Estimated by a model fitted to DFT

CdTe, F interstitial, q = -1, zinc-blende | estimated HSE06 | migration enthalpy 0.9 eV
TiO2, substitutional Se on the O sublattice diffusing with a O vacancy in the 0 charge state, rutile | ML-predicted HSE06 | hopping barrier for long-range diffusion 2.61 eV
ZnSe [F-43m], interstitial Hf diffusion, zinc-blende, charge +3 | estimated r2SCAN | hopping barrier for long-range diffusion 1.39 eV
AlN [P63mc], migration of interstitial yttrium, wurtzite, charge +3 | ML-predicted HSE06 | migration energy 1.62 eV
tetragonal ZrO2, interstitial Nb [+2] | ML-estimated HSE06 | migration barrier 2.54 eV
SiC, vacancy-mediated S_Si (V_Si partner) in the 0 charge state, 4H | ML-predicted HSE06 | energy barrier for diffusion (excluding formation) 5.46 eV
GaP [F-43m], Sn interstitial carrying total charge 0, zinc-blende | ML-estimated HSE06 | migration enthalpy 0.89 eV
ZnTe [F-43m], Pd migration by the interstitial mechanism, zinc-blende, charge +1 | estimated r2SCAN | hopping barrier for long-range diffusion 0.32 eV
InP [F-43m], Ni migration by the interstitial mechanism, zinc-blende, charge 0 | surrogate r2SCAN | migration enthalpy 0.76 eV
SnO2 [P42/mnm], interstitially diffusing Ge in the +4 charge state, rutile | surrogate r2SCAN | rate-limiting migration barrier 0.5 eV
BN, Au(i)^-1, zinc-blende | ML-predicted r2SCAN | migration barrier 2.39 eV